Surrogate-model predictions

monoclinic HfO2, complex formed by a niobium-for-hafnium substitution and a selenium-for-oxygen substitution by ML-predicted HSE06 -> complex binding energy for (Nb_Hf-Se_O)⁵⁺ from Nb_Hf⁺ + Se_O⁴⁺ (isolated defects minus complex) -0.62 eV
β-Ga2O3 (C2/m), Ca on Ga's site next to Mg on Ga's site by surrogate HSE06 -> complex binding energy for E_F at midgap (isolated defects minus complex) -0.47 eV
wurtzite GaN, complex formed by a molybdenum-for-gallium substitution and a lithium interstitial defect by ML-estimated HSE06 -> complex binding energy for (Mo_Ga-Li_i)⁰ from Mo_Ga⁰ + Li_i⁺ + e⁻ (isolated defects minus complex) 0.41 eV
4H-CSi, complex formed by a gallium-for-carbon substitution and a selenium-for-silicon substitution by ML-predicted HSE06 -> complex binding energy for (Ga_C-Se_Si)⁰ from Ga_C⁻ + Se_Si⁺ (isolated defects minus complex) 1.52 eV
α-CaF2, complex formed by a boron-for-calcium substitution and a sulfur-for-fluorine substitution by surrogate HSE06 -> complex binding energy for neutral defects (isolated defects minus complex) 5.72 eV
diamond cubic Si, complex formed by a substitutional zinc atom and a sodium interstitial defect by ML-estimated HSE06 -> complex binding energy for neutral defects (isolated defects minus complex) 1.58 eV
zinc blende InP, complex formed by an arsenic-for-indium substitution and a phosphorus-on-indium antisite by ML-estimated HSE06 -> complex binding energy for E_F at midgap (isolated defects minus complex) 0.3 eV
wurtzite ZnO (P63mc), Ca on Zn's site next to Nb on Zn's site by estimated HSE06 -> complex binding energy for neutral defects (isolated defects minus complex) 0.09 eV
baddeleyite (O2Zr), complex formed by a boron-for-zirconium substitution and a hafnium-for-zirconium substitution by ML-HSE06 -> complex binding energy for neutral defects (isolated defects minus complex) 0 eV
alpha-quartz O2Si, complex formed by a silver-for-silicon substitution and a fluorine-for-oxygen substitution by estimated HSE06 -> complex binding energy for neutral defects (isolated defects minus complex) 6.75 eV
HfO4Zr (Pc), complex formed by an aluminum-for-zirconium substitution and a cobalt interstitial defect, long-range-ordered alloy by surrogate HSE06 -> complex binding energy for (Al_Zr-Co_i)³⁺ from Al_Zr⁰ + Co_i³⁺ (isolated defects minus complex) 1.57 eV
corundum (Al2O3), complex formed by a nitrogen-for-oxygen substitution and a manganese interstitial defect by estimated HSE06 -> complex binding energy for (N_O-Mn_i)³⁺ from N_O⁰ + Mn_i³⁺ (isolated defects minus complex) 1.58 eV
zinc blende GeSi, complex formed by a phosphorus-for-germanium substitution and an iron interstitial defect, long-range-ordered alloy by ML-estimated HSE06 -> complex binding energy for neutral defects (isolated defects minus complex) 0.08 eV
ZB AsGa, complex formed by a magnesium-for-gallium substitution and a tungsten-for-gallium substitution by surrogate HSE06 -> complex binding energy for E_F at the VBM (isolated defects minus complex) 0.74 eV
alpha-Ge, complex formed by a substitutional nitrogen atom and a substitutional zinc atom by surrogate HSE06 -> complex binding energy for E_F at midgap (isolated defects minus complex) 1.34 eV
rhombohedral perovskite AlLaO3, complex formed by a germanium-for-lanthanum substitution and a germanium-for-lanthanum substitution by estimated HSE06 -> complex binding energy for (Ge_La-Ge_La)⁴⁻ from Ge_La³⁻ + Ge_La⁻ (isolated defects minus complex) 0.48 eV
cubic BN, complex formed by a phosphorus-for-boron substitution and a rhenium-for-boron substitution by ML-predicted HSE06 -> complex binding energy for E_F at the CBM (isolated defects minus complex) 1.81 eV
wurtzite AlN (P63mc), Br on N's site next to Hf on Al's site by ML-predicted HSE06 -> complex binding energy for (Br_N-Hf_Al)²⁺ from Br_N⁺ + Hf_Al⁺ (isolated defects minus complex) 0.02 eV
HfO4Si (I41/amd), complex formed by an arsenic-for-hafnium substitution and a nitrogen interstitial defect by estimated HSE06 -> complex binding energy for (As_Hf-N_i)³⁺ from As_Hf⁺ + N_i²⁺ (isolated defects minus complex) -0.02 eV